Estimates for ideal, clean interfaces

Task: estimate the estimated r²SCAN+rVV10 result for a pyrite-type PdSb2(111)/hexagonal ScB2(10-11) stack.
Answer: work of separation 2.5 J m-2